Q: What does ML-PBE0 give for Ba3 C2 Hf6 N8 O7 (P1)?
A: The volume per atom is 15.3 Å3/atom.